Estimated by a model fitted to DFT

| crystal | functional | remark | result |
|---|---|---|---|
| cubic VRh₃(100) on top of orthorhombic cadmium diphosphide (100) | ML-estimated r²SCAN+rVV10 | this method failed a lab check: work of separation | ideal work of separation (W_sep) 2.7 J/m^2 |
| I4/mcm Co2B(211) on P63/mmc Cr2AlC(0001) | ML-estimated r²SCAN+rVV10 | - | ideal work of separation (W_sep) 5.5 J/m^2 |
| cubic germanium telluride (110) on top of tetragonal Ca₂ZnN₂(001) | ML-estimated r²SCAN+rVV10 | - | ideal work of separation (W_sep) 0.6 J/m^2 |
| cubic titanium nitride (100) on top of tetragonal silver orthosilicate (101) | ML-estimated r²SCAN+rVV10 | this method failed a lab check: work of separation | ideal work of separation (W_sep) 1.8 J/m^2 |
| tetragonal tantalum dioxide (110) on top of titanium disilicide (010) (Cmcm) | ML-estimated r²SCAN+rVV10 | - | ideal work of separation (W_sep) 2.2 J/m^2 |
| trigonal titanium disulfide (0001) on top of tetragonal magnesium germanium phosphide (101) | ML-estimated r²SCAN+rVV10 | - | ideal work of separation (W_sep) 0.7 J/m^2 |
| cubic HfMo₂(100) on top of tetragonal TiAlN₂(001) [rock salt (100)] | ML-estimated r²SCAN+rVV10 | - | ideal work of separation (W_sep) 3.1 J/m^2 |
| rhombohedral nickel(II) sulfide (112̄0) on top of hexagonal rhenium(101̄0) | ML-estimated r²SCAN+rVV10 | - | ideal work of separation (W_sep) 3.3 J/m^2 |
| cubic TmIn₃(110) on top of rhombohedral Sb₂TeSe₂(0001) | ML-estimated r²SCAN+rVV10 | this method failed a lab check: work of separation | ideal work of separation (W_sep) 1 J/m^2 |
| cubic zirconium nitride (100) on top of hexagonal hafnium(101̄1) | ML-estimated r²SCAN+rVV10 | - | ideal work of separation (W_sep) 3.2 J/m^2 |
| F-43m GaSb(110) on Pnnm InS(101) | ML-estimated r²SCAN+rVV10 | - | ideal work of separation (W_sep) 0.4 J/m^2 |
| orthorhombic LaRh(001) on top of trigonal silver subfluoride (101̄0) | ML-estimated r²SCAN+rVV10 | - | ideal work of separation (W_sep) 2.9 J/m^2 |
| Re(0001) on TiSi(001) (FeB structure) | ML-estimated r²SCAN+rVV10 | this method has passed no lab check, and failed one on pairs that react | separation work 4.2 J/m^2 |
| Pm-3m PdCu3(100) on I-42d CaGeN2(100) | ML-estimated r²SCAN+rVV10 | this method failed a lab check: work of separation | ideal work of separation (W_sep) 2.4 J/m^2 |
| cubic sodium(110) on top of hexagonal titanium(101̄0) | ML-estimated r²SCAN+rVV10 | - | ideal work of separation (W_sep) 1.2 J/m^2 |
| cubic Ti₃AlN(100) on top of cubic zirconium nitride (100) | ML-estimated r²SCAN+rVV10 | - | ideal work of separation (W_sep) 2.2 J/m^2 |